Estimates, from a fitted model

Columns: ML-estimated band gap [eV]; ML-estimated Young's modulus [GPa]; ML-estimated rigidity modulus [GPa]; ML-estimated polycrystalline bulk modulus [gigapascals]
AgLaGeS₄ = 2.8 57 21.9 46
ZnAsHS4 = 2.7 35.7 14.1 25
BaPrCuSe₃ = 1.9 65 25.4 47
CrSnIO₂ = 1.5 65 26.8 43
Ba2Ge0.95Si0.05Te2Se2 = 1.5 35.2 13.8 28
Sn₀.₃Mn₀.₇Te = 0.8 47.4 18.8 31
Rb₅Al₅Cd₄Ge₂Se₁₈ = 2.4 31.8 12.4 22
Ba₂Zn₀.₁Cd₀.₉Te₃ = 2.0 43.1 17.0 32
Na₂Rb₂PtO₄ = 1.9 53 20.5 43
Na₂Gd₄Sn₄HgS₁₆ = 2.1 54 21.5 53
K₁.₂₅Bi₇.₂₅Pb₃.₀₄₅Sr₀.₄₅₅Se₁₅ = 0.50 47.9 19.2 40
La2FOsN3 = 0.8 172 65 140
La₃LuTe₆ = 0.49 66 25.8 54
SiPbS₂.₉₁Se₀.₀₉ = 2.5 43.5 17.2 32
CoTa₂O₅.₂₆₅S₀.₅₈₅N₀.₁ = 2.4 200 77 180
Cd₀.₅₅S₀.₁₈Ga₀.₄₅P₀.₈₂ = 1.8 90 34.5 73
Ba2ScGaTe5 = 1.0 43.4 16.8 33
ScSb₂NO₅ = 3.2 67 26.3 52
Cu1.824Cd0.096O0.78N0.3 = 1.6 70 27.0 110
Na₃Se₂.₉SiS₀.₁ = 3.0 32.2 12.6 25
NiCu₂Te₀.₀₄Se₁.₉₆ = 0.65 77 28.7 80
Li₆Sb₂GeMgAs₂ = 0.9 64 27.0 37
Cs₂SrP₄O₁₂ = 7.4 47.2 19.3 33
SrV₂NbO₇N = 2.2 84 33.0 61
Sr₀.₁₂Ba₀.₈₈In₂Te₄ = 1.4 34.0 13.7 22
IH₅SCl = 4.7 8.9 3.45 7.3
CsP0.96V0.04PbO4 = 4.1 37.9 15.2 27
LaDy3Se5.96S0.04 = 1.5 80 31.5 69
NaGa₂GeSe₆ = 2.5 38.7 14.6 29
Hg₃V₂S₈ = 1.7 35.3 13.6 28
LaScS₃ = 2.2 93 37.5 79
Ho₂GeO₅ = 5.5 142 55 100